Estimated by a model fitted to DFT

ML-r2SCAN+rVV10 predicts that molybdenum diselenide (0001) grown on RbTbS$_{2}$(10$\bar{1}$4) has a W$_{sep}$ of 0.27 J m⁻².
ML-r2SCAN+rVV10 gives niobium ditelluride (20$\bar{1}$) grown on titanium(0001) a W$_{sep}$ of 2.21 J m⁻².
ML-r2SCAN+rVV10 gives P63/mmc NiSb(10-10) on Pna21 CdP2(110) (remark: this method failed a lab check: work of separation) a W$_{sep}$ of 1.07 J m⁻².
ML-r2SCAN+rVV10 gives P-3m1 HfS2(0001) on Pmn21 Ag3PS4(010) a W$_{sep}$ of 0.27 J m⁻².